At the ML-r²SCAN+rVV10 level, Sc(NO3)3 in P21/c (at 300 K) shows a percentage of lattice thermal conductivity from wave-like tunnelling of 36.0.
At the ML-r²SCAN+U+rVV10 level, CsRb3Tl2Cr4Cl15 in P-1 shows a gap to the next-higher conduction band in the same spin channel of 0.22 eV.
According to ML-r²SCAN+SOC, Dy2SbS5Br in Pnma has a VB spin splitting of 0.00 meV.
According to ML-r2SCAN, La2Ir5Zn5 in Pmmm has a luminous transmittance T_lum for a 10 nm thin film of 26.9 %.
At the ML-r²SCAN+rVV10 level, RaU2Bi2O in P4/mmm shows a reflectance dip wavelength of 572 nm.
At the ML-r²SCAN+rVV10 with HSE06 band edges level, I41/amd YSi2(001) on P-3m1 Ge2P2Te5(0001) (remark: this method failed a lab check) shows a φ_Bp of 0.30 eV.
According to ML-r2SCAN, V2GaC in R3m has an rms electron group velocity at E_F of 3.54 ×10⁵ m/s.
At the ML-r²SCAN+rVV10 level, a-Hf16.2Al15.4Si4.3O64.1 (remark: a learned potential made the glass) shows a mean bond length ⟨d⟩ of 1.954 angstrom.
At the ML-r2SCAN level, Sr4PbSe6 in R-3c shows an average phonon frequency of 107 cm^-1.
According to ML-r²SCAN+rVV10 and r²SCAN, NaBaP in P-62m has an electron Fröhlich coupling constant of 1.08.
According to ML-r2SCAN, Zr2Co3Cu in P63/mmc has a lowest bare plasma energy over all polarisations of 2.70 eV.
According to ML-r2SCAN, Mg2Ir5AuB2 in P4/mbm has a ρλ product along the best axis of 6.72 ×10⁻¹⁶ Ω m².
At the ML-r2SCAN level, Sc3Si2Sn2Pd4 in P-62c shows a stiffness coefficient c44 of 63.6 GPa.
According to ML-r²SCAN+rVV10, LiRaN in Pnma has an energy of cohesion of 3.17 eV atom⁻¹.
According to ML-r2SCAN, Y2V3Ru in R-3m has a hyperbolic window width of 0.000 eV.
According to ML-r2SCAN, BeMnN2 in Pna21 (at 300 K) has a median lifetime of heat-carrying phonons of 25.7 ps.